ML-r2SCAN gives the neutral V_Y defect in Na₂YSbO in P4/mmm, tetragonal (Y-rich regime) a ΔEf of 3.75 eV.
ML-r2SCAN+rVV10 gives the neutral V_Te defect in Zn₄₃Te₂₂As₁₄ in I4/mcm, tetragonal (Te-rich regime) a ΔEf of 2.63 eV.
ML-r2SCAN predicts that a neutral Sc vacancy in ScAlO3 in R-3c (Sc-rich) has a ΔEf of 14.15 eV.
ML-r2SCAN predicts that the neutral V_S defect in NaCuSnS₃ in P2₁/m, monoclinic (S-rich regime) has a ΔEf of 1.38 eV.
ML-r2SCAN gives the neutral V_N defect in GaC₃N₅ in P1, triclinic (N-rich regime) a ΔEf of 1.49 eV.
ML-r2SCAN+U gives a neutral Ru vacancy in Ba2NiRuO6 in Fm-3m (Ru-rich) a ΔEf of 7.23 eV.
ML-r2SCAN+rVV10 predicts that a neutral Ag vacancy in Ba2AgRh2AsS3 in P-6m2 (Ag-rich) has a ΔEf of -0.04 eV.
ML-r2SCAN predicts that the neutral V_Se defect in Bi₂Ge₂Se₅ in P3̄m1, trigonal (Se-rich regime) has a ΔEf of 1.67 eV.
ML-r2SCAN predicts that a neutral In vacancy in SrAlIn in Pnma (In-rich) has a ΔEf of 1.66 eV.
ML-r2SCAN+rVV10 predicts that the neutral V_Ni defect in Cs₂Ni₃Te₄ in Fmmm, orthorhombic (Ni-rich regime) has a ΔEf of 0.96 eV.
ML-r2SCAN predicts that the neutral V_S defect in Cs₂Cu₂CrS₄ in P4₂/mcm, tetragonal (S-rich regime) has a ΔEf of 2.91 eV.
ML-r2SCAN predicts that the neutral V_Sn defect in Zr₇Sn₃GeTe₅Se₃ in I4̄m2, tetragonal (Sn-rich regime) has a ΔEf of 1.41 eV.
ML-r2SCAN+rVV10 predicts that the neutral V_Sc defect in Na₂Sc₂ZrSe₆ in C2/m, monoclinic (Sc-rich regime) has a ΔEf of 7.74 eV.
ML-r2SCAN gives a neutral Li vacancy in Li8Zn2Ge3 in R-3c (Li-rich) a ΔEf of 0.83 eV.
ML-r2SCAN+rVV10 gives a neutral Au vacancy in Ba2AuNTe in P63/mmc (Au-rich) a ΔEf of 0.80 eV.
ML-r2SCAN+U gives the neutral V_O defect in CrO(PO₄) in P4₂/mbc, tetragonal (O-rich regime) a ΔEf of 1.99 eV.
ML-r2SCAN predicts that the neutral V_Pd defect in Pd₂Si in Fm3̄m, cubic (Pd-rich regime) has a ΔEf of 1.74 eV.
ML-r2SCAN+rVV10 predicts that a neutral Ti vacancy in K2Cu2TiS4 in P42/mcm (Ti-rich) has a ΔEf of 6.59 eV.
ML-r2SCAN predicts that the neutral V_Ni defect in Ni₄ZnIn in C2/m, monoclinic (Ni-rich regime) has a ΔEf of 0.54 eV.
ML-r2SCAN+rVV10 gives the neutral V_Te defect in Cu₂NiSnTe₂Se₂ in C2, monoclinic (Te-rich regime) a ΔEf of 1.67 eV.
ML-r2SCAN gives the neutral Vac_Pd defect in V₄Pd₂C₃ in C2/m, monoclinic (Pd-rich regime) a ΔEf of 1.46 eV.
ML-r2SCAN gives the neutral V_Ta defect in calciotantite (CaTa₄O₁₁) (Ta-rich regime) a ΔEf of 15.63 eV.
ML-r2SCAN+rVV10 predicts that a neutral Se vacancy in WSeS in R3m (Se-rich) has a ΔEf of 2.96 eV.
ML-r2SCAN predicts that the neutral V_Si defect in Bi₂SiO₅ in P2₁/c, monoclinic (Si-rich regime) has a ΔEf of 11.64 eV.
ML-r2SCAN gives a neutral Ba vacancy in Ba5Ti2N6 in P-1 (Ba-rich) a ΔEf of 3.73 eV.
ML-r2SCAN+U predicts that the neutral V_O defect in Cr₂CdTeO₈ in Cmmm, orthorhombic (O-rich regime) has a ΔEf of 2.53 eV.
ML-r2SCAN predicts that a neutral Se vacancy in CuAuSe4 in P21/m (Se-rich) has a ΔEf of 1.15 eV.
ML-r2SCAN gives a neutral Sc vacancy in ScZrSb in P4/nmm (Sc-rich) a ΔEf of 1.66 eV.
ML-r2SCAN predicts that the neutral V_Ag defect in Ag₂HgSiSe₂Te₂ in C2, monoclinic (Ag-rich regime) has a ΔEf of 0.30 eV.
ML-r2SCAN gives the neutral V_O defect in Sr₂MgWO₆ in C2/c, monoclinic (O-rich regime) a ΔEf of 6.10 eV.
ML-r2SCAN gives the neutral V_N defect in Be₁₅Zn₅C₄N₈ in Pm, monoclinic (N-rich regime) a ΔEf of 4.44 eV.
ML-r2SCAN gives a neutral S vacancy in Sr2SiS4 in P21/m (S-rich) a ΔEf of 2.98 eV.